README: all listed values are machine-learned estimates of what the stated method would give and should not be cited as calculations or measurements. Some random noise has been added.

ML-predicted HSE06 puts the pair binding energy (neutral charge states, negative if unbound) for S on the Ge sublattice directly beside Au on the Ge sublattice in Ge (Fd-3m) at 1.55 eV.
ML-predicted r2SCAN puts the interface segregation energy (lowest-energy interface site minus semiconductor bulk site) for a single B interstitial at the Rh2Si (Co2Si type)/SiGe(001) interface (remark: an idealized interface) at about -3.40 eV.
Next is a cluster of one As and one Zn substituted next to a vacancy in silicon, where ML-predicted HSE06 puts the full dissociation energy (cost of separating the cluster into a vacancy and individual dopants, all neutral) at 3.7 eV.
Next is F at an interstitial site adjacent to an interstitial vanadium atom in SrTiO3, where ML-predicted HSE06 puts the binding energy (drop in energy from two distant neutral defects to one neutral pair) at about 3.6 eV.
Density functional theory with ML-predicted HSE06 puts the pairwise binding energy for Si containing a single C interstitial and substitutional Mg as nearest neighbours (remark: all defects neutral) at about 2.6 eV.
